Estimates for ideal, clean interfaces

Task: estimate the estimated r²SCAN+rVV10 result for a film of ZrTe(11-20) [P-6m2] on MoSi2(110) [I4/mmm].
Answer: ideal work of separation 2.2 J/m2

Q: What does estimated r²SCAN+rVV10 give for a film of Pd7Se2(100) [P21/c] on ThNi2(0001) [P6/mmm]?
A: The ideal work of separation is 3.5 J/m2.

Q: What does estimated r²SCAN+rVV10 give for a film of Hf3AlN(021) [Cmcm] on Th(100) [Fm-3m]?
A: The ideal work of separation is 3 J/m2.

Task: estimate the estimated r²SCAN+rVV10 result for a film of LiZn(110) [Fd-3m] on LaTe(100) [Fm-3m].
Answer: ideal work of separation 1 J/m2

Q: What does estimated r²SCAN+rVV10 give for Pnnm CuSe2(101) on P-3m1 MgCl2(0001) (remark: this method failed a lab check: work of separation)?
A: The ideal work of separation is 0.2 J/m2.

Q: What does estimated r²SCAN+rVV10 give for Cu(001) on a Mo-terminated A15-type Mo3Si(110) substrate (remark: this method has passed no lab check, and failed one on pairs that react)?
A: The ideal work of separation is 3.9 J/m2.

Q: What does estimated r²SCAN+rVV10 give for a film of Pd7Se4(010) [P21212] on TaSb2(001) [C2/m]?
A: The ideal work of separation is 3 J/m2.

Task: estimate the estimated r²SCAN+rVV10 result for a film of TiSi2(001) [Fddd] on ZrRu(110) [Pm-3m].
Answer: ideal work of separation 3.9 J/m2

Task: estimate the estimated r²SCAN+rVV10 result for a film of IrO2(110) [P42/mnm] on TbNiSb(110) [F-43m] (remark: this method failed a lab check: work of separation).
Answer: ideal work of separation 3.1 J/m2

Q: What does estimated r²SCAN+rVV10 give for a film of BaZnF4(010) [Cmc21] on ThS2(100) [Pnma]?
A: The ideal work of separation is 0.3 J/m2.

Task: estimate the estimated r²SCAN+rVV10 result for a film of TaN(10-11) [P-6m2] on NbPd3(101) [I4/mmm].
Answer: ideal work of separation 4.4 J/m2

Task: estimate the estimated r²SCAN+rVV10 result for Zn(0001) on a zircon-type ScPO4(100) substrate (remark: this method failed a lab check: a work of adhesion's change between two substrates).
Answer: ideal work of separation 0.5 J/m2

Q: What does estimated r²SCAN+rVV10 give for Pm-3n Mo3Ge(100) on Fm-3m Li2Se(111) (remark: this method failed a lab check: work of separation)?
A: The ideal work of separation is 1 J/m2.

Task: estimate the estimated r²SCAN+rVV10 result for P63/mcm Ti5Si3(10-10) on P42/nmc ZrO2(001) (remark: this method failed a lab check: work of separation).
Answer: ideal work of separation 2.7 J/m2

Task: estimate the estimated r²SCAN+rVV10 result for a film of CrO2(110) [P42/mnm] on SiSe2(010) [Ibam] (remark: this method failed a lab check: work of separation).
Answer: ideal work of separation 0.5 J/m2

Task: estimate the estimated r²SCAN+rVV10 result for a film of Al4C3(0001) [R-3m] on Bi2Se3(0001) [R-3m].
Answer: ideal work of separation 0.4 J/m2

Q: What does estimated r²SCAN+rVV10 give for a film of LiTl(110) [Pm-3m] on CoGe2(110) [Cmce]?
A: The ideal work of separation is 1.7 J/m2.

Q: What does estimated r²SCAN+rVV10 give for I4/m Nb5Te4(100) on P4/mbm Hf3Si2(110)?
A: The ideal work of separation is 2.7 J/m2.

Task: estimate the estimated r²SCAN+rVV10 result for a film of TaS2(0001) [P63/mmc] on HfB2(10-11) [P6/mmm].
Answer: ideal work of separation 1.7 J/m2

Q: What does estimated r²SCAN+rVV10 give for a film of RuAl(110) [Pm-3m] on ZrO2(100) [P42/nmc] (remark: this method failed a lab check: work of separation)?
A: The ideal work of separation is 1.6 J/m2.

Q: What does estimated r²SCAN+rVV10 give for Cmc21 Sr2Nb2O7(010) on P31c Si3N4(10-10)?
A: The ideal work of separation is 2.1 J/m2.

Q: What does estimated r²SCAN+rVV10 give for a film of NbAu2(11-20) [P6/mmm] on AlInP2(100) [P-4m2] [zincblende (110)] (remark: this method failed a lab check: work of separation)?
A: The ideal work of separation is 2.2 J/m2.

Q: What does estimated r²SCAN+rVV10 give for P4/nmm TaMoN(001) on P-3m1 Ta2C(0001)?
A: The ideal work of separation is 3.1 J/m2.

Q: What does estimated r²SCAN+rVV10 give for Pt(111) on an α-MoB-type MoB(112) substrate (remark: this method has passed no lab check, and failed one on pairs that react)?
A: The ideal work of separation is 4.3 J/m2.